ML-r2SCAN+rVV10 gives Pt(001) bonded to rock salt-structured NbN(001) (remark: this method failed a lab check) a work of separation of 3.5 J/m^2.

ML-r2SCAN predicts that monoclinic Ga₂AuNb₃ (C2, No. 5) has a G of 77 GPa.

ML-r2SCAN and r2SCAN+rVV10 predicts that orthorhombic AlBa₃P₃ (Cmce, No. 64) has a static dielectric constant of 19.

ML-r2SCAN+rVV10 predicts that NiAl(110) bonded to tungsten carbide-structured MoC(101̄1) (remark: this method failed a lab check) has a work of separation of 3.2 J/m^2.

ML-r2SCAN+rVV10 with HSE06 band edges gives In_Cd in tetragonal SnCdCs₂Te₄ (I4̄2m, No. 121) (remark: further charges may be stable) a (+1/0) defect level above the top of the valence band of 1.5 eV.

ML-DD-RSH-CAM gives Ga_Hf in orthorhombic SnHfS₃ (Pnma, No. 62) (remark: further charges may be stable) a (0/-1) defect level above the top of the valence band of 0.2 eV.

ML-r2SCAN+rVV10 predicts that rhombohedral Y₂Te₂S (011̄2) (R3̄m, No. 166) has a VBM depth below vacuum of 5.4 eV.

ML-r2SCAN with HSE06's shift gives melt-quenched amorphous 64.4Ta₂O₅-30.5TeO₂-5.1Nb₂O₅ (mol%) (remark: a learned potential made the glass; this method failed a lab check) a predicted optical gap E_opt from Tauc extrapolation of 4.3 eV.

ML-HSE06 gives tetragonal RhGdSi₃ (I4mm, No. 107) a predicted band gap Eg of 0.0 eV.

ML-HSE06+SOC predicts that an In₀.₀₆₂₅Ga₀.₉₃₇₅As/In₀.₄₃₇₅Al₀.₅₆₂₅As₀.₆₈₇₅Sb₀.₃₁₂₅ heterostructure, (001) orientation, at the in-plane lattice constant of InP (remark: this method failed a lab check) has a VBO (first layer − the second layer) of 0.0 eV.

ML-PBEsol predicts that orthorhombic Sn₅MgO₁₁ (F222, No. 22) has a predicted band gap Eg of 1.5 eV.

ML-r2SCAN+rVV10 gives an Im3̄m Ir₃Ge₇(100)/I4/mmm Ba₂ZrO₄(001) junction (remark: this method failed a lab check) a work of separation of 1.2 J/m^2.

ML-r2SCAN+rVV10 predicts that a P6₃/mmc Hf(0001)/Pnma Cd₂GeAs₄(100) junction (remark: this method failed a lab check) has a work of separation of 2.7 J/m^2.

ML-r2SCAN predicts that melt-quenched amorphous 41.4Ta₂O₅-49.6SiO₂-9Ga₂O₃ (mol%) (remark: a learned potential made the glass) has a predicted band gap including tail states of 3.8 eV.

ML-r2SCAN predicts that hexagonal GaAuSc (P6̄2m, No. 189) has a compression modulus of 116 GPa.

ML-r2SCAN+D3 gives melt-quenched amorphous S₂₅Sb₁₉Si₁₄Te₄₂ (remark: a learned potential made the glass) an E_form of -0.2 eV per atom.

ML-HSE06 predicts that orthorhombic TlAu₃Rb₂ (Pmma, No. 51) has a predicted band gap Eg of 0.0 eV.

ML-r2SCAN+rVV10 with HSE06 band edges predicts that a Fm3̄m Pt(110)/Pnma CaTiO₃(010) stack, coincidence cell 4 (remark: this method failed a lab check) has an electron Schottky barrier of 1.0 eV.

ML-HSE06+SOC predicts that In0.25Ga0.75As/Al0.5Ga0.5As0.5625Sb0.4375 on InP(001) (remark: this method failed a lab check) has a VBO (first layer − the second layer) of 0.0 eV.

ML-r2SCAN gives the Zr_Sc–Sc_Zr double antisite in tetragonal ScZr₆ThY₆ (P4/mmm, No. 123) (charge: 0) an antisite pair formation energy (nearby sites) of -0.1 eV.

ML-r2SCAN on a learned potential's paths predicts that Mgᵢ migration in tetragonal Pt₂Mg₉Sr (I4₁/amd, No. 141) (path: the easiest) has a diffusion barrier of 0.2 eV.

ML-HSE06 predicts that triclinic Hg₂BrF₂ (P1̄, No. 2) has an optical dielectric constant of 4.1.

ML-r2SCAN gives trigonal Pd₉AgNi₄Co₄Zn₃ (P3̄m1, No. 164) a G of 60 GPa.

ML-HSE06 gives W on Ta's site in Ta2O5 (Cm) (remark: further charges may be stable) a (+1/0) defect level above the top of the valence band of 3.6 eV.